Surrogate-model predictions

crystal & theory & remark & work of separation [J/m^2] \\
\hline
Cmcm HfSi2(010) on P42/m PdS(101) & ML-estimated r2SCAN+rVV10 & this method failed a lab check: work of separation & 2.65 \\
K$_2$O (111)/YCuS$_2$ (001) & ML-estimated r2SCAN+rVV10 & - & 0.79 \\
Po (100)/Ti$_3$B$_4$ (001) & ML-estimated r2SCAN+rVV10 & - & 2.32 \\
Hf$_5$Si$_3$ (0001)/LaRh (010) & ML-estimated r2SCAN+rVV10 & - & 2.31 \\
Ti$_3$AlC$_2$ (0001)/LaH$_2$ (111) & ML-estimated r2SCAN+rVV10 & - & 2.1 \\
P63/mcm Zr5Ge3(0001) on R-3m PtTe(0001) & ML-estimated r2SCAN+rVV10 & - & 2 \\
MoSi$_2$ (110)/Sr$_3$Ti$_2$O$_7$ (001) & ML-estimated r2SCAN+rVV10 & this method failed a lab check: work of separation & 1.07 \\
P6/mmm LaZn5(0001) on P4/mmm CuAu(001) & ML-estimated r2SCAN+rVV10 & - & 3.28 \\
Y$_2$O$_3$ (110)/cubic ZnS (110) & ML-estimated r2SCAN+rVV10 & - & 1.44 \\
ScAs (100)/La$_2$O$_2$S (01$\bar{1}$1) & ML-estimated r2SCAN+rVV10 & this method failed a lab check: work of separation & 1.28 \\
SrHg (100)/Ca$_2$Sn (001) & ML-estimated r2SCAN+rVV10 & this method failed a lab check: work of separation & 1.22 \\
CaTiO$_3$ (001)/PbTe (110) & ML-estimated r2SCAN+rVV10 & - & 0.49 \\